Estimates, from a fitted model

ML-estimated hardness of Ti0.9Nb0.1C at 300 K: 31.3 GPa